# Estimates from a network trained on simulations for real and hypothetical materials

Calculations on Ag vacancy (Vac(Ag)) diffusion in Ca2Ag3HgSeSF8 in P-1 (ion charge: 1, path: the easiest) with ML-HSE06 on a learned potential's paths yield a barrier height for migration of 0.4 eV. With ML-r2SCAN, we obtain for Ca2MgSi2 (calcium magnesium silicide) in C2/m a plasma frequency ωp of 1.4 eV. With ML-r2SCAN+rVV10, we obtain for SnI2O6F2 in P21 a compression modulus of 36 GPa. Calculations on Nb3Mn2Si (niobium manganese silicide) in Fd-3m with ML-r2SCAN yield a room-temperature resistivity of 186 uOhm cm. With ML-HSE06+SOC, we obtain for Ge/GaAs0.5625P0.4375 on GaAs(110) (remark: this method failed a lab check) a VBM of Ge relative to GaAs0.5625P0.4375 of 0.7 eV. With ML-HSE06, we obtain for Gd2SiO5 in P3m1 an ε∞ of 3.4. Calculations on intermetallic Mg4RhAu in C2/m with ML-r2SCAN yield a plasma frequency ωp of 5.7 eV. With an ML model of a learned potential, we obtain for a-Si0.12Sb0.13Se0.47S0.28 a density of 3.6 g/cm³. With ML-r2SCAN+rVV10, we obtain for Cs5In(P2Se6)2 in P42/m an estimated band-gap energy of 1.9 eV. Calculations on La4Ti3O12 (lanthanum titanium oxide) in P-1 with ML-r2SCAN yield a mh* of 6 mₑ. With ML-r2SCAN, we obtain for the (001) face of Hf5O8 (hafnium oxide) in C2/m a ΔE_H2O* (r2SCAN) of -1.2 eV. Calculations on a film of palmierite-type Sr3V2O8(0001) on orthorhombic YF3(101) with ML-r2SCAN+rVV10 with HSE06 band edges yield a VBM of Sr3V2O8 relative to YF3 of 3.6 eV.